Estimates for ideal, clean interfaces

Mo3Si(100) on CsF(100); estimated r²SCAN+rVV10 (remark: this method failed a lab check: work of separation); work per unit area to separate the interface into two free surfaces 0.7 J/m2